Machine-learning estimates, not calculations

Q: What does estimated HSE06 give for P on C's site next to Zn on Si's site in 4H-SiC (space group P63mc) (remark: shallow levels aren't counted)?
A: The donor ionization energy (+/0) is 3.05 eV.

Q: What does estimated HSE06 give for the Ca_La–Zr_La complex in hexagonal lanthanum oxide (space group P-3m1) (remark: shallow levels aren't counted)?
A: The (0/2−) CTL below the CBM is 0.44 eV.

Task: estimate the surrogate HSE06 result for the Si_B–Li_i complex in c-boron arsenide (remark: shallow levels aren't counted).
Answer: (2+/0) CTL below the CBM 0.25 eV

Task: estimate the surrogate HSE06 result for interstitial F next to interstitial N in monoclinic HfO2 (space group P21/c) (remark: shallow levels aren't counted).
Answer: donor ionization energy (+/0) 3.45 eV

Q: What does ML-predicted HSE06 give for the Be_Al–V_O complex in theta-alumina (remark: shallow levels aren't counted)?
A: The (+/−) CTL below the CBM is 2.25 eV.

Task: estimate the ML-estimated HSE06 result for the Cl_i–K_i complex in cubic diamond (carbon) (remark: shallow levels aren't counted).
Answer: donor ionization energy (+/0) 2.06 eV

Task: estimate the surrogate HSE06 result for the Ag_Ga–S_O complex in beta-gallium oxide (remark: shallow levels aren't counted).
Answer: (2+/0) CTL below the CBM 2.18 eV

Q: What does estimated HSE06 give for the Sc_Zr–Na_i complex in ordered Hf0.5Zr0.5O2 (space group Pc) (compositionally ordered alloy) (remark: shallow levels aren't counted)?
A: The donor ionization energy (+/0) is 5.04 eV.